Predictions of a model fitted to DFT for materials that may not exist (not simulated directly):

At the ML-r2SCAN+rVV10 level, monoclinic Sr4B2As4Se6O7 (Pc) shows an effective mass of electrons of 1.02 m₀.

At the ML-r2SCAN meta-GGA level, monoclinic Zr3Ta6SbMoIr4Pt (C2) shows an estimated electronic band gap of 0.00 eV.

According to ML-r2SCAN meta-GGA, orthorhombic Mg3GeO5 (Cmcm) has a r2SCAN-calculated ε_inf of 3.21.

According to an ML model of the study of a defect (r2SCAN, against HSE06's band edges), H_i in orthorhombic Al4SnO7 (Pmn21) (remark: further charges may be stable) has a defect formation energy at mid-gap under the most favorable growth conditions of 1.05 eV.

According to an ML model of a dielectric-dependent hybrid + spin-orbit coupling, the NaSbO3/CaHfO3 interface, coherently strained to (001)-oriented SrTiO3 (remark: this method failed a lab check) has a VBO (NaSbO3 − CaHfO3) of -0.59 eV.

At the ML-r2SCAN meta-GGA level, V as a dilute alloying solute in hexagonal Al (P63/mmc) shows an enthalpy of dissolution of the solute from its elemental form of -0.62 eV.

At the ML-r2SCAN+U level, PbUO4 (C2/m) shows an effective mass of electrons of 14.7 m₀.

At the ML-r2SCAN+rVV10 with HSE06 band edges level, Ag on Al's site in K2AgAlAs2 (Ibam) (remark: further charges may be stable) shows a charge-state transition level (1+/0) referenced to the VBM of 0.01 eV.

At the ML-r2SCAN meta-GGA level, the (11-21) surface of Al13Ag2WAu (P-62m) shows a workfunction of 4.27 eV.

At the ML-r2SCAN with HSE06 band edges level, H_i in monoclinic YWN3 (C2/c) (remark: further charges may be stable) shows a charge-state transition level (1+/0) referenced to the VBM of 2.72 eV.

According to ML-r2SCAN meta-GGA, the (111) surface of Tl2Ir2O7 (Fd-3m) has a workfunction of 5.58 eV.

According to ML-r2SCAN meta-GGA, V_Sr× in monoclinic Sr2TmSbO6 (P21/c) (Sr-rich regime) has a defect formation energy of 10.10 eV.

At the ML-r2SCAN+rVV10 with HSE06 band edges level, a CaCN2(01-12) (R-3m)/SnS2(0001) (P-3m1) junction shows a VBO (CaCN2 − SnS2) of 1.49 eV.

According to ML-r2SCAN+rVV10, amorphous Hf0.71Ge0.2Zr0.09O2 (remark: a learned potential made the glass) has a Young's modulus of elasticity of 132 GPa.

According to ML-r2SCAN meta-GGA, the (10-11) surface of Cd3Ta2N3 (R-3m) has a surface energy per unit area of 1.09 J/m^2.

According to ML-r2SCAN meta-GGA, SbF3 (P-3c1) has an effective mass of electrons of 1.34 m₀.

At the ML-r2SCAN+rVV10 level, triclinic Ge22H16BrNO (P1) shows an effective hole mass of 1.28 m₀.

According to ML-r2SCAN+rVV10, amorphous Mg₃₄.₅Zn₈.₆Ge₃.₄Ga₁.₄O₅₂ (remark: a learned potential made the glass) has a material density of 3.68 g cm⁻³.

At the ML-r2SCAN+rVV10 level, rhombohedral Bi2Te3As18 (R-3m) shows a formation energy from the elements of 0.03 eV/atom.

According to ML-GGA-PBEsol, PuSe (Fm-3m) has an electrical resistivity at 300 K of 36.6 μΩ·cm.

At the ML-r2SCAN meta-GGA level, the monoclinic TaRh6In3(10-2) surface (P21/m) shows a surface energy per unit area of 1.62 J/m^2.

At the ML-HSE06 + spin-orbit coupling level, the Si0.34375Ge0.65625/Si0.125Ge0.875 interface, coherently strained to (110)-oriented GaAs (remark: this method failed a lab check) shows a CBO (Si0.125Ge0.875 − Si0.34375Ge0.65625) of 0.04 eV.

According to ML-r2SCAN meta-GGA, orthorhombic TiTa3C4 (Cmmm) has a formation energy from the elements of -0.81 eV/atom.

According to ML-r2SCAN+rVV10, bilayer CoC2O2S2 (remark: this method failed a lab check) has a work of separation W_sep of 0.213 J/m^2.

At the ML-r2SCAN+rVV10 with HSE06 band edges level, Sb(0001) on Sr-terminated orthorhombic perovskite-type SrSnO3(010) shows an n-type Schottky barrier of 1.47 eV.

At the ML-r2SCAN meta-GGA level, V_K× in orthorhombic K24Ir8O33 (Fmm2) (K-rich regime) shows a defect formation energy of 2.33 eV.

According to an ML model of a learned potential, amorphous Ge0.4Se0.26S0.34 has a mass density ρ_m of 3.69 g cm⁻³.

According to ML-r2SCAN with HSE06 band edges, ScNi2 on Si(110) (remark: this method failed a lab check) has an n-type Schottky barrier of 0.41 eV.

According to ML-r2SCAN+rVV10, the Cr(110)/single-layer InSe junction has an unrelaxed work of separation W_sep of 4.02 J/m^2.

According to ML-r2SCAN meta-GGA, Li3AgS2 (Ibam) has a static dielectric constant ε_0 of 8.8.

At the ML-r2SCAN+rVV10 level, monoclinic ordered SiTe0.5S1.5 (P21) (remark: without LO-TO splitting) shows a highest-frequency Γ mode without LO–TO splitting of 589 cm-1.

According to ML-r2SCAN+rVV10, Be(0001) on BaO-ended BaZrO3(001) (cubic perovskite structure) (remark: this method failed a lab check) has a W_sep of 0.85 J/m^2.